Estimated by a model fitted to DFT

ML-estimated r²SCAN+rVV10 gives FeRh (100) [Pm$\bar{3}$m] grown on VB$_2$ (10$\bar{1}$2) [P6/mmm] a work of separation of 5.28 J/m². ML-estimated r²SCAN+rVV10 predicts that KHgF$_3$ (110) [Pm$\bar{3}$m] grown on OsSb$_2$ (110) [Pnnm] has a work of separation of 1.24 J/m². ML-estimated r²SCAN+rVV10 gives CoGa$_3$ (111) [P4$_2$/mnm] grown on Li$_3$As (10$\bar{1}$0) [P6$_3$/mmc] (remark: this method failed a lab check: work of separation) a work of separation of 1.09 J/m². ML-estimated r²SCAN+rVV10 gives Cmcm TiSi2(010) on Fd-3m YIr2(100) a work of separation of 4.06 J/m². ML-estimated r²SCAN+rVV10 predicts that C2/m Ni3Sn4(001) on Fm-3m Al(100) has a work of separation of 2.26 J/m². ML-estimated r²SCAN+rVV10 gives Pr (0001) [P6$_3$/mmc] grown on RuAl (111) [Pm$\bar{3}$m] a work of separation of 4.1 J/m². ML-estimated r²SCAN+rVV10 gives InAs (110) [F$\bar{4}$3m] grown on MgSc$_2$S$_4$ (110) [Fd$\bar{3}$m] a work of separation of 0.63 J/m². ML-estimated r²SCAN+rVV10 predicts that RuAl (111) [Pm$\bar{3}$m] grown on SrHBr (001) [P4/nmm] (remark: this method failed a lab check: work of separation) has a work of separation of 0.69 J/m². ML-estimated r²SCAN+rVV10 predicts that Ni (001) bonded to antifluorite-structured Na$_2$O (110) (remark: this method failed a lab check: a work of adhesion's change between two substrates) has a work of separation of 1.41 J/m². ML-estimated r²SCAN+rVV10 predicts that P6/mmm YB2(11-20) on Pna21 CdP2(100) (remark: this method failed a lab check: work of separation) has a work of separation of 1.54 J/m². ML-estimated r²SCAN+rVV10 gives NbN (10$\bar{1}$0) [P$\bar{6}$m2] grown on PbCl$_2$ (001) [Pnma] (remark: this method failed a lab check: work of separation) a work of separation of 0.38 J/m². ML-estimated r²SCAN+rVV10 predicts that V$_2$AlC (0001) [P6$_3$/mmc] grown on MgB$_9$N (0001) [R$\bar{3}$m] (remark: this method failed a lab check: work of separation) has a work of separation of 4.83 J/m². ML-estimated r²SCAN+rVV10 gives InBi (001) [P4/nmm] grown on MnAl (001) [P4/mmm] a work of separation of 1.57 J/m². ML-estimated r²SCAN+rVV10 gives Ca (110) [Fm$\bar{3}$m] grown on Co$_2$FeAl (100) [Fm$\bar{3}$m] a work of separation of 2.68 J/m². ML-estimated r²SCAN+rVV10 gives TiC (100) [Fm$\bar{3}$m] grown on YZn (100) [Pm$\bar{3}$m] a work of separation of 2.8 J/m². ML-estimated r²SCAN+rVV10 gives I-42m Cu2HgSiTe4(110) on P21/c As2S3(010) a work of separation of 0.35 J/m². ML-estimated r²SCAN+rVV10 predicts that Nb$_2$AlC (0001) [P6$_3$/mmc] grown on FePt (100) [P4/mmm] has a work of separation of 5.24 J/m². ML-estimated r²SCAN+rVV10 gives Cr$_3$C$_2$ (001) [Pnma] grown on SiS$_2$ (010) [Ibam] (remark: this method failed a lab check: work of separation) a work of separation of 1.74 J/m². ML-estimated r²SCAN+rVV10 predicts that Ru (0001) [P6$_3$/mmc] grown on SrCl$_2$ (110) [Fm$\bar{3}$m] (remark: this method failed a lab check: work of separation) has a work of separation of 0.62 J/m². ML-estimated r²SCAN+rVV10 gives Fd-3m Si(110) on Cmce BaB2Se6(001) a work of separation of 0.96 J/m². ML-estimated r²SCAN+rVV10 gives Ti$_5$Si$_3$ (0001) [P6$_3$/mcm] grown on PdTe (0001) [P6$_3$/mmc] a work of separation of 4.22 J/m². ML-estimated r²SCAN+rVV10 gives MoC (10$\bar{1}$0) [P$\bar{6}$m2] grown on ZrPtGe (001) [Pnma] a work of separation of 3.82 J/m². ML-estimated r²SCAN+rVV10 gives Cr$_3$C$_2$ (001) [Pnma] grown on VIr$_3$ (110) [Pm$\bar{3}$m] a work of separation of 5.53 J/m². ML-estimated r²SCAN+rVV10 gives P63/mmc ZrNi3(0001) on Imma BaAg2(011) a work of separation of 2.05 J/m². ML-estimated r²SCAN+rVV10 gives TiSe$_2$ (0001) [P$\bar{3}$m1] grown on BeO$_2$H$_2$ (101) [P2$_1$2$_1$2$_1$] (remark: this method failed a lab check: work of separation) a work of separation of 0.21 J/m².